NaHgAmSe3 [Cmcm] by ML-r2SCAN+rVV10 -> predicted band gap 0.00 eV
KRb3Zn4P4 [C2/m], K on Zn's site, in the growth that favours it most by ML-r2SCAN with HSE06 band edges (remark: further charges may be stable) -> formation energy with the Fermi level at midgap 1.29 eV
CaAg2SiS4 [I222], (010) surface by ML-RPBE -> adsorption energy of atomic oxygen at the GGA-RPBE level 1.09 eV
CuHg2GaTe4 [#82] by ML-r2SCAN -> ε_s 19.6